Machine-learned estimates follow: all values approximate what the named method would give, and none is a calculation or measurement. Some random noise has been added.

Method: surrogate HSE; property: binding energy of the complex for neutral defects (positive = bound); structure: the silver-scandium pair (Ag(La)–Sc(i)) in hexagonal lanthanum oxide; value: about 6.2 eV.
If surrogate HSE is used for the (B_Al–Cl_N) defect complex in AlN (aluminum nitride), the resulting binding energy (positive if they attract) (between neutral defects) is about 2.8 eV.
Applied to a pair made of a Co interstitial and a Nb interstitial (Co_i–Nb_i) in m-HfO2, surrogate HSE gives the E_bind (neutral pair from neutral constituents, energy released on pairing) as 0.2 eV.
The surrogate HSE result for the binding energy E$_b$ for neutral pair from neutral constituents (positive means attraction) of a nitrogen–fluorine defect pair (N$_\text{i}$–F$_\text{i}$) in cubic boron arsenide is 2.53 eV.
With the surrogate HSE functional, the pairwise binding energy for the first-neighbour pair formed by the Mo_W substitutional defect and a vacancy on the Se sublattice in 1L WSe2 (remark: all defects neutral) works out to about 0.68 eV.
Our surrogate HSE estimate of the pairing energy (energy released on pairing) for neutral pair from neutral constituents for the manganese-hydrogen pair (Mn_i–H_N) in hexagonal boron nitride is 4.7 eV.
Checked the surrogate HSE pair binding energy (neutral defects, energy cost of separating the pair) for Sb on Ti's site next to interstitial C in rutile TiO2 (P42/mnm) and got 0.6 eV.
Based on surrogate HSE, the pairing energy (neutral defects, isolated defects minus complex) for the phosphorus–chlorine complex (P_Ga–Cl_O) in monoclinic gallia is estimated at -1.8 eV.
